Surrogate-model predictions

| Formula | Symmetry | System | Functional | Remark | Result |
|---|---|---|---|---|---|
| zinc-blende GaP | - | Sn dopant on a Ga site neighboring the P vacancy | ML-predicted HSE06 | shallow levels aren't counted | ε(-1/-2) − E_v 1.71 eV |
| anatase (TiO₂) | - | C dopant on an O site neighboring a Ga dopant on a Ti site | estimated HSE06 | shallow levels aren't counted | ε(+5/+3) − E_v 2.48 eV |
| cubic BAs | F-43m | P dopant on an As site neighboring a H interstitial defect | ML-predicted HSE06 | shallow levels aren't counted | ε(0/-1) − E_v 1.07 eV |
| C | Fd-3m | substitutional Be neighboring substitutional Zn | surrogate HSE06 | shallow levels aren't counted | ε(+1/0) − E_v 0.72 eV |
| rock-salt MgO | - | Zn dopant on a Mg site neighboring a Mn interstitial defect | surrogate HSE06 | shallow levels aren't counted | ε(+3/+2) − E_v 1.76 eV |
| cubic Y₂O₃ | - | C dopant on an Y site neighboring a Hf dopant on an Y site | ML-estimated HSE06 | shallow levels aren't counted | ε(-3/-4) − E_v 5.25 eV |
| zinc-blende GaAs | - | C dopant on an As site neighboring a P dopant on a Ga site | surrogate HSE06 | shallow levels aren't counted | ε(0/-1) − E_v 1.16 eV |
| hafnon (HfSiO₄) | - | Be dopant on a Si site neighboring a Cu dopant on a Hf site | ML-estimated HSE06 | shallow levels aren't counted | ε(+1/0) − E_v 0.49 eV |